Q: What does ML-r2SCAN meta-GGA give for Hf6GaSe3S2 (No. 12)?
A: The absorptive part of the interband relative permittivity at 1.5 eV is 18.

Task: estimate the ML-r2SCAN meta-GGA result for CuSnAlGa (F-43m).
Answer: absorptive part of the interband relative permittivity at 1.5 eV 41

Q: What does ML-r2SCAN meta-GGA give for ordered Sr0.25Ca0.75Ag (No. 123)?
A: The absorptive part of the interband relative permittivity at 1.5 eV is 5.4.

Task: estimate the ML-r2SCAN meta-GGA result for La4Cu12Ge (Cmcm).
Answer: absorptive part of the interband relative permittivity at 1.5 eV 24

Q: What does ML-r2SCAN meta-GGA give for La2Pt3 (No. 71)?
A: The absorptive part of the interband relative permittivity at 1.5 eV is 17.

Task: estimate the ML-r2SCAN meta-GGA result for Y2Mg4InGe2Au7 (R-3m).
Answer: absorptive part of the interband relative permittivity at 1.5 eV 24

Task: estimate the ML-r2SCAN meta-GGA result for Sr2AgGa4Sb3 (P-4m2).
Answer: absorptive part of the interband relative permittivity at 1.5 eV 21

Task: estimate the ML-r2SCAN meta-GGA result for MnZnCu3Si12B3 (No. 63).
Answer: absorptive part of the interband relative permittivity at 1.5 eV 20

Q: What does ML-r2SCAN meta-GGA give for NiRu3In4 (No. 47)?
A: The absorptive part of the interband relative permittivity at 1.5 eV is 19.

Q: What does ML-r2SCAN meta-GGA give for Y3Ta2Si4 (C2/m)?
A: The absorptive part of the interband relative permittivity at 1.5 eV is 21.

Q: What does ML-r2SCAN meta-GGA give for Ti6Ru2C (No. 225)?
A: The absorptive part of the interband relative permittivity at 1.5 eV is 25.

Q: What does ML-r2SCAN+rVV10 give for Y4Sc6Se9S3 (No. 65)?
A: The absorptive part of the interband relative permittivity at 1.5 eV is 4.3.